Estimates for ideal, clean interfaces

cubic Yb (110) deposited on rutile IrO₂ (110) | ML-predicted r²SCAN+rVV10 | W_sep 3.8 J/m2
Li(110) on NbN(110) (rock salt structure) | ML-predicted r²SCAN+rVV10 (remark: this method has passed no lab check, and failed one on pairs that react) | W_sep 2.5 J/m2
Pnma ZrPtGe(001) on Pm-3m FeCo(110) | ML-predicted r²SCAN+rVV10 | W_sep 3.6 J/m2
Cu(111) on WO3(−101) (monoclinic tungsten trioxide structure) | ML-predicted r²SCAN+rVV10 (remark: this method failed a lab check: a work of adhesion's change between two substrates) | W_sep 0.8 J/m2
hexagonal HfB₂ (101̄1) deposited on hexagonal TaB₂ (101̄2) | ML-predicted r²SCAN+rVV10 | W_sep 3.3 J/m2
tetragonal CuAlS₂ (101) deposited on hexagonal GaS (0001) | ML-predicted r²SCAN+rVV10 | W_sep 0.2 J/m2
cubic TaC (100) deposited on tetragonal Ba₂ZrO₄ (001) | ML-predicted r²SCAN+rVV10 (remark: this method failed a lab check: work of separation) | W_sep 0.8 J/m2
Fd-3m Si(100) on C2/c Ta2O5(110) | ML-predicted r²SCAN+rVV10 | W_sep 1.3 J/m2
fcc Al (110) deposited on cubic ScPt₃ (111) | ML-predicted r²SCAN+rVV10 | W_sep 3.4 J/m2
trigonal Ta₂C (011̄1) deposited on cubic GaAs (100) | ML-predicted r²SCAN+rVV10 (remark: this method failed a lab check: work of separation) | W_sep 2.5 J/m2
tetragonal Zr₃Ge (100) deposited on tetragonal Zr₃Te (100) | ML-predicted r²SCAN+rVV10 | W_sep 3.3 J/m2
rhombohedral PdCoO₂ (011̄2) deposited on half-Heusler LiZnN (110) | ML-predicted r²SCAN+rVV10 (remark: this method failed a lab check: work of separation) | W_sep 1.1 J/m2